Estimates, from a fitted model

# ML-estimated static dielectric constant; ML-estimated band gap [electron volts]; ML-estimated coefficient of linear thermal expansion [10⁻⁶ K⁻¹]; ML-estimated compression modulus [GPa]
GaRbSe$_2$ | 8.3 2.71 23.5 23.8
OS$_2$SiSr | 8.5 4.84 12.0 43.0
Tm2K3P3O12 | 8.6 6.97 15.2 68
HfMo$_3$Na$_2$O$_{12}$ | 11.0 3.64 14.7 71
CsO$_8$S$_3$Y | 8.0 5.16 22.1 24.9
Ge$_3$O$_9$SnSr | 8.7 4.64 3.2 104
Te6Br1.88Cl0.12O11 | 22.6 3.39 19.4 36.9
Gd$_6$O$_{24}$S$_2$Se$_3$ | 10.4 5.55 10.5 106